Estimated by a model fitted to DFT

Task: estimate the estimated r2SCAN+rVV10 result for hexagonal Ru(10-10) on an orthorhombic CsPbBr₃(010) substrate (remark: this method failed a lab check: work of separation).
Answer: work of separation 1.38 J/m²

Q: What does estimated r2SCAN+rVV10 give for Fd-3m LuRh2(100) on Pnma Co2Si(001)?
A: The work of separation is 3.84 J/m².

Q: What does estimated r2SCAN+rVV10 give for hexagonal Nb₂AlC(0001) on an orthorhombic VB(001) substrate?
A: The work of separation is 5.45 J/m².

Task: estimate the estimated r2SCAN+rVV10 result for P63/mmc Hf2S(0001) on R-3m Bi2Te2S(0001) (remark: this method failed a lab check: work of separation).
Answer: work of separation 1.81 J/m²

Task: estimate the estimated r2SCAN+rVV10 result for cubic Mo₃Ge(100) on a cubic V₃Ge(110) substrate.
Answer: work of separation 5.41 J/m²

Task: estimate the estimated r2SCAN+rVV10 result for trigonal PtSe₂(0001) on a hexagonal BaAg₅(0001) substrate.
Answer: work of separation 1.03 J/m²

Task: estimate the estimated r2SCAN+rVV10 result for the interface between Al(111) and NiSi(210) (remark: this method has passed no lab check, and failed one on pairs that react).
Answer: work of separation 2.48 J/m²

Task: estimate the estimated r2SCAN+rVV10 result for orthorhombic Cu₃Sn(001) on a cubic CuCl(100) substrate (remark: this method failed a lab check: work of separation).
Answer: work of separation 0.97 J/m²

Task: estimate the estimated r2SCAN+rVV10 result for orthorhombic NiGe(101) on a hexagonal Hf₅Si₃(0001) substrate.
Answer: work of separation 3.97 J/m²

Q: What does estimated r2SCAN+rVV10 give for hexagonal C(0001) on an orthorhombic TiGe₂(010) substrate?
A: The work of separation is 0.35 J/m².

Q: What does estimated r2SCAN+rVV10 give for P6/mmm AlB2(10-11) on F-43m GaSb(100) (remark: this method failed a lab check: work of separation)?
A: The work of separation is 1.23 J/m².

Q: What does estimated r2SCAN+rVV10 give for cubic YPd₃(100) on a tetragonal ZnF₂(100) substrate (remark: this method failed a lab check: work of separation)?
A: The work of separation is 1.71 J/m².

Q: What does estimated r2SCAN+rVV10 give for tetragonal Pt₃Ge(211) on a cubic TiN(100) substrate?
A: The work of separation is 2.06 J/m².

Q: What does estimated r2SCAN+rVV10 give for tetragonal W₅Si₃(110) on a rhombohedral KLaTe₂(10-14) substrate (remark: this method failed a lab check: work of separation)?
A: The work of separation is 1.1 J/m².

Task: estimate the estimated r2SCAN+rVV10 result for the interface between Ir(111) and ZnF₂(110) (remark: this method failed a lab check: a work of adhesion's change between two substrates).
Answer: work of separation 0.69 J/m²

Task: estimate the estimated r2SCAN+rVV10 result for cubic RhSi(100) on a cubic ScS(100) substrate.
Answer: work of separation 1.7 J/m²

Q: What does estimated r2SCAN+rVV10 give for TaN(11-20) [P-62m] on a hexagonal SrCuAs(10-10) substrate (remark: this method failed a lab check: work of separation)?
A: The work of separation is 1.17 J/m².

Task: estimate the estimated r2SCAN+rVV10 result for D03 LaMg₃(110) on an orthorhombic ScSi(001) substrate.
Answer: work of separation 1.79 J/m²

Q: What does estimated r2SCAN+rVV10 give for cubic C(100) on a tetragonal AlInP₂(001) [zincblende (100)] substrate?
A: The work of separation is 2.89 J/m².

Task: estimate the estimated r2SCAN+rVV10 result for P3112 V6C5(0001) on P63mc CdSe(0001)B (remark: this method failed a lab check: work of separation).
Answer: work of separation 1.65 J/m²

Q: What does estimated r2SCAN+rVV10 give for L10 MnPt(110) on a tetragonal PdSe(100) substrate (remark: this method failed a lab check: work of separation)?
A: The work of separation is 2.29 J/m².

Q: What does estimated r2SCAN+rVV10 give for Pnma YScO3(001) on P-4m2 Si3Ge(112) [diamond structure (110)]?
A: The work of separation is 1.82 J/m².

Q: What does estimated r2SCAN+rVV10 give for A15 Nb₃Te(100) on a monoclinic YTaO₄(001) substrate (remark: this method failed a lab check: work of separation)?
A: The work of separation is 1.68 J/m².

Task: estimate the estimated r2SCAN+rVV10 result for half-Heusler HoAuSn(110) on an orthorhombic SrHfO₃(001) substrate.
Answer: work of separation 1.69 J/m²

Q: What does estimated r2SCAN+rVV10 give for the interface between V(110) and RuO₂(110) (remark: this method has passed no lab check, and failed one on pairs that react)?
A: The work of separation is 5.86 J/m².

Q: What does estimated r2SCAN+rVV10 give for orthorhombic ScSi(001) on an α-GaGeTe(0001) substrate (remark: this method failed a lab check: work of separation)?
A: The work of separation is 0.47 J/m².

Q: What does estimated r2SCAN+rVV10 give for cubic NaF(100) on a cubic CeO₂(111) substrate?
A: The work of separation is 0.57 J/m².

Task: estimate the estimated r2SCAN+rVV10 result for orthorhombic PbBr₂(001) on a tetragonal SrHCl(001) substrate.
Answer: work of separation 0.29 J/m²

Q: What does estimated r2SCAN+rVV10 give for hexagonal Cd(10-10) on an orthorhombic Na₂PtO₂(001) substrate (remark: this method failed a lab check: work of separation)?
A: The work of separation is 0.66 J/m².

Task: estimate the estimated r2SCAN+rVV10 result for P63/mmc Ru(0001) on Fm-3m La(111).
Answer: work of separation 3.77 J/m²

Task: estimate the estimated r2SCAN+rVV10 result for cubic LaRh₂(111) on a trirutile MgSb₂O₆(101) substrate (remark: this method failed a lab check: work of separation).
Answer: work of separation 2.66 J/m²

Task: estimate the estimated r2SCAN+rVV10 result for Pnma Ru2Si(100) on Fm-3m Ir(110).
Answer: work of separation 5.91 J/m²